Within ML-DFT-r2SCAN, orthorhombic MgNbB4 in Immm, No. 71 is found to have a Young's modulus of 481 GPa.

Within ML-DFT-r2SCAN, monoclinic Ca4NbAl2V3Pt6 in C2/m, No. 12 is found to have an elastic constant (C33) of 164 GPa.